Predictions of a model fitted to DFT for possibly hypothetical materials.

ML-PBEsol + SOC predicts that tetragonal La2Pt2Zn (space group P4/mbm) has a bulk resistivity at room temperature of 65 μΩ cm. ML-DFT (r2SCAN) gives hexagonal Ba6IrPt (space group P63/mcm) a bulk resistivity at room temperature of 60 μΩ cm. ML-DFT (r2SCAN) gives tetragonal Co8Pt3 (space group I4/mmm) a bulk resistivity at room temperature of 5.9 μΩ cm. ML-DFT (r2SCAN) predicts that tetragonal SrPt2Cu2 (space group I4/mmm) has a bulk resistivity at room temperature of 10.8 μΩ cm. ML-DFT (r2SCAN) gives rhombohedral ZrNb2O2 (space group R-3m) a bulk resistivity at room temperature of 40.0 μΩ cm. ML-DFT (r2SCAN) gives cubic HfFeRhIn (space group F-43m) a bulk resistivity at room temperature of 32.3 μΩ cm. ML-DFT (r2SCAN) predicts that tetragonal Y2Rh6Al5 (space group I4/mmm) has a bulk resistivity at room temperature of 16.3 μΩ cm. ML-DFT (r2SCAN) predicts that hexagonal Y2CdC (space group P63/mmc) has a bulk resistivity at room temperature of 76 μΩ cm. ML-DFT (r2SCAN) gives orthorhombic HfSn2 (space group Fddd) a bulk resistivity at room temperature of 15.2 μΩ cm. ML-DFT (r2SCAN) predicts that monoclinic Lu6Ca5 (space group C2/m) has a bulk resistivity at room temperature of 82 μΩ cm. ML-DFT (r2SCAN) predicts that orthorhombic Ba3CaIn8Rh4 (space group C222) has a bulk resistivity at room temperature of 55 μΩ cm. ML-DFT (r2SCAN) gives Th4OLu (space group P-3m1) a bulk resistivity at room temperature of 41.7 μΩ cm. ML-DFT (r2SCAN) predicts that cubic VC (space group Fm-3m) has a bulk resistivity at room temperature of 35.3 μΩ cm. ML-DFT (r2SCAN) gives trigonal Ca21Ni48SbW2 (space group P-3m1) a bulk resistivity at room temperature of 53 μΩ cm. ML-PBEsol + SOC predicts that MnGa4Al (space group I4/mcm) has a bulk resistivity at room temperature of 85 μΩ cm. ML-DFT (r2SCAN) predicts that tetragonal TiMoN (space group P4/nmm) has a bulk resistivity at room temperature of 17.6 μΩ cm. ML-DFT (r2SCAN) gives La6LuSc25TcC5 (space group P4mm) a bulk resistivity at room temperature of 140 μΩ cm. ML-DFT (r2SCAN) gives AlTi2CrMn8 (space group Fmmm) a bulk resistivity at room temperature of 64 μΩ cm. ML-DFT (r2SCAN) gives cubic SrPt4Si12 (space group Im-3) a bulk resistivity at room temperature of 77 μΩ cm. ML-DFT (r2SCAN) predicts that hexagonal LaYZn2Ge2 (space group P63/mmc) has a bulk resistivity at room temperature of 45.4 μΩ cm. ML-DFT (r2SCAN) predicts that rhombohedral Ca2PTe (space group R-3m) has a bulk resistivity at room temperature of 43.7 μΩ cm. ML-DFT (r2SCAN) predicts that orthorhombic Ho3O4 (space group Cmmm) has a bulk resistivity at room temperature of 28.3 μΩ cm. ML-DFT (r2SCAN) gives orthorhombic Ti3P (space group Cmmm) a bulk resistivity at room temperature of 47 μΩ cm. ML-DFT-PBEsol predicts that tetragonal V3P (space group I-4) has a bulk resistivity at room temperature of 172 μΩ cm. ML-DFT (r2SCAN) predicts that monoclinic WCu3As4 (space group Cm) has a bulk resistivity at room temperature of 50 μΩ cm. ML-DFT (r2SCAN) gives rhombohedral Zr3VCu4 (space group R-3m) a bulk resistivity at room temperature of 94 μΩ cm. ML-DFT (r2SCAN) predicts that orthorhombic Er5Si4 has a bulk resistivity at room temperature of 156 μΩ cm. ML-DFT (r2SCAN) predicts that monoclinic V5CoSi6As3 (space group Pm) has a bulk resistivity at room temperature of 60 μΩ cm. ML-DFT (r2SCAN) predicts that Pt3Ga (space group Pm-3m) has a bulk resistivity at room temperature of 30.0 μΩ cm. ML-DFT (r2SCAN) predicts that LaCu2InGe (space group P4/nmm) has a bulk resistivity at room temperature of 17.7 μΩ cm. ML-DFT-PBEsol gives Ti4GeFe7 (space group P-1) a bulk resistivity at room temperature of 62 μΩ cm. ML-DFT (r2SCAN) gives hexagonal LiNi3B2 (space group P6222) a bulk resistivity at room temperature of 22.3 μΩ cm.